Surrogate-model predictions

[ML-predicted HSE06 hybrid DFT] diamond cubic Si, Mn–Na defect pair (Mnᵢ–Naᵢ) (remark: shallow levels aren't counted): E(2+/1+) - E_VBM = 0.65 eV
[ML-predicted HSE06 hybrid DFT] c-BAs, Fe–I defect pair (FeB–IAs) (remark: shallow levels aren't counted): E(1+/1-) - E_VBM = 1.8 eV
[surrogate HSE06 hybrid DFT] HfZrO4 (Pc), Na on Zr's site next to a vacancy of O, an ordered alloy: binding energy Eb (positive if bound) for Na_Zr[3-] + V_O[1+] → (Na_Zr-V_O)[2-] = 1.28 eV
[estimated HSE06 hybrid DFT] HfO2 (Pca21), Lu on Hf's site next to Sc on Hf's site: binding energy Eb (positive if bound) for Lu_Hf[1+] + Sc_Hf[1+] → (Lu_Hf-Sc_Hf)[2+] = 0.82 eV
[estimated HSE06 hybrid DFT] 4H-SiC (P63mc), Ag on Si's site next to interstitial N: binding energy Eb (positive if bound) for Ag_Si[1-] + Nᵢ[0] → (Ag_Si-Nᵢ)[1-] = 1.59 eV
[ML-estimated r2SCAN meta-GGA] AlN (P63mc), Ti migration by the interstitial mechanism, wurtzite, charge +3: migration barrier = 2.15 eV
[estimated HSE06 hybrid DFT] theta-Al2O3 (C2/m), Ta on Al's site next to Y on Al's site (remark: shallow levels aren't counted): E(2+/1+) - E_VBM = 4 eV
[ML-estimated HSE06 hybrid DFT] α-quartz SiO₂, Zn–O defect pair (Zn_Si–Oᵢ): binding energy Eb (positive if bound) for Zn_Si[0] + Oᵢ[1+] → (Zn_Si-Oᵢ)[1+] = 2.3 eV
[estimated HSE06 hybrid DFT] sphalerite ZnTe, C–Cr defect pair (C_Zn–Crᵢ) (remark: shallow levels aren't counted): E(1-/2-) - E_VBM = 1.85 eV
[surrogate HSE06 hybrid DFT] zinc-blende InP (F-43m), Sn on In's site next to interstitial Cl: binding energy Eb (positive if bound) for neutral pair from neutral constituents = 1.05 eV
[ML-predicted HSE06 hybrid DFT] hafnon (HfSiO₄), N–Sb defect pair (NO–SbHf) (remark: shallow levels aren't counted): E(5+/3+) - E_VBM = 0.52 eV
[ML-predicted HSE06 hybrid DFT] 2H-WSe₂, C–Be defect pair (C_Se–Beᵢ): binding energy Eb (positive if bound) for n-type limit, EF = Ec = 2.53 eV
[ML-estimated HSE06 hybrid DFT] rutile SnO₂ (P4₂/mnm, No. 136), Al–Mg defect pair (AlSn–MgSn): binding energy Eb (positive if bound) for Al_Sn[1-] + Mg_Sn[1-] → (Al_Sn-Mg_Sn)[2-] = 0.11 eV
[surrogate HSE06 hybrid DFT] beta-Ga₂O₃, Na–Sn defect pair (NaGa–SnGa): binding energy Eb (positive if bound) for neutral pair from neutral constituents = 3.57 eV
[estimated r2SCAN meta-GGA] zinc blende GaP (F4̄3m, No. 216), vacancy-mediated O diffusion on the P sublattice, -2 charge state: migration barrier = 2.84 eV
[estimated HSE06 hybrid DFT] Si2N2O (Cmc21), W on Si's site next to interstitial vanadium (V, which isn't a vacancy) (remark: shallow levels aren't counted): E(1-/2-) - E_VBM = 6.21 eV
[surrogate HSE06 hybrid DFT] wurtzite GaN, Ag–B defect pair (AgGa–BGa) (remark: shallow levels aren't counted): E(0/1-) - E_VBM = 0.93 eV
[estimated HSE06 hybrid DFT] zinc-blende SiGe (F-43m), As on Si's site next to interstitial K, an ordered alloy: binding energy Eb (positive if bound) for As_Si[1+] + Kᵢ[1+] → (As_Si-Kᵢ)[2+] = -0.3 eV
[surrogate HSE06 hybrid DFT] wurtzite ZnO, Cu–K defect pair (Cu_Zn–Kᵢ): binding energy Eb (positive if bound) for Cu_Zn[0] + Kᵢ[1+] → (Cu_Zn-Kᵢ)[1+] = 0.21 eV
[ML-estimated HSE06 hybrid DFT] diamond (C), S–Fe defect pair (S_C–Feᵢ) (remark: shallow levels aren't counted): E(1-/2-) - E_VBM = 5.24 eV
[estimated r2SCAN meta-GGA] β-Si₃N₄ (P6₃/m, No. 176), Hf interstitial migration, +4 charge state: migration barrier = 0.8 eV
[ML-predicted HSE06 hybrid DFT] Cu2O (Pn-3m), As migration by the interstitial mechanism, cuprite, charge -1: migration barrier = 0.7 eV
[ML-HSE06 hybrid DFT] c-BN, Se–Ni defect pair (Se_N–Niᵢ): binding energy Eb (positive if bound) for Se_N[1+] + Niᵢ[1+] → (Se_N-Niᵢ)[2+] = -0.84 eV
[ML-predicted HSE06 hybrid DFT] monoclinic ZrO₂, Li–K defect pair (Li_Zr–Kᵢ): binding energy Eb (positive if bound) for Li_Zr[1-] + Kᵢ[1+] → (Li_Zr-Kᵢ)[0] = 1.35 eV
[estimated HSE06 hybrid DFT] bixbyite Y₂O₃, Ag–vacancy defect pair (AgY–VO) (remark: shallow levels aren't counted): E(0/1-) - E_VBM = 3.83 eV
[ML-predicted HSE06 hybrid DFT] zinc blende GaAs, Li–Mo defect pair (LiGa–MoGa) (remark: shallow levels aren't counted): E(1+/0) - E_VBM = 0.12 eV
[ML-predicted r2SCAN meta-GGA] zinc blende AlAs (F4̄3m, No. 216), W interstitial migration, +1 charge state: migration barrier = 1.49 eV
[estimated HSE06 hybrid DFT] zinc blende ZnS, vacancy–O defect pair (V_Zn–Oᵢ): binding energy Eb (positive if bound) for V_Zn[2-] + Oᵢ[0] → (V_Zn-Oᵢ)[2-] = 0.6 eV